Estimated by a model fitted to DFT

Migration of the Zr interstitial in rhombohedral YOF (R-3m, no. 166) (q = +4) was studied in ML-predicted DFT (r2SCAN), where its migration barrier equals 2.38 eV.
Diffusion of the Re_{Be}-V_{Be} complex in wurtzite BeO (P63mc, no. 186) (q = -3) was studied in surrogate DFT (r2SCAN), where its migration barrier equals 2.47 eV.